Calculated results with some random noise added

The W_Hf-O_i complex in monoclinic HfO2 was studied in approximate HSE06 (remark: the host may rearrange around W_Hf–O_i(-3)), where its binding energy (positive if they attract) (W_Hf(-1) + O_i(-2) → W_Hf–O_i(-3)) equals -0.04 eV.
Within approximate HSE06, Cl at an O site beside C on the O site in alpha-Al2O3 [R-3c] (remark: C_O–Cl_O(+5) may not be converged; the host may rearrange around C_O–Cl_O(+5); C_O(+4) may not be converged) is found to have a binding energy for C_O(+4) + Cl_O(+1) → C_O–Cl_O(+5) of -0.65 eV.